Rough figures, taken from calculations and perturbed at random

Calculations on the Ga_In-F_i pair in cubic In2O3 with approximate HSE06 (remark: Ga_In–F_i can rearrange into a lower defect) yield a transition level below conduction band (0/-1) of 1.39 eV. Calculations on the Mg_Hf-V_O complex in monoclinic HfO2 (space group P21/c) with approximate HSE06 (remark: the host may rearrange around Mg_Hf–v_O(+2)) yield an energy of the +2/0 transition below the conduction band bottom of 4.6 eV. With approximate HSE06, we obtain for Mg at an Al site in alpha-Al2O3 (space group R-3c) a transition level below conduction band (+1/0) of 7.92 eV. With approximate HSE06, we obtain for the Cl_O substitutional defect paired with one Sr atom in place of a host Zr atom at nearest-neighbour distance in monoclinic ZrO2 (space group P21/c) a ε(+4/+3) measured down from the conduction band edge of 4.89 eV.